Calculated results with some random noise added

According to approximate HSE06, substitutional Sr on the Hf sublattice beside N substituting for O in polar orthorhombic HfO2 has a thermodynamic charge transition level (-1/-2) from the valence band of 2.97 eV.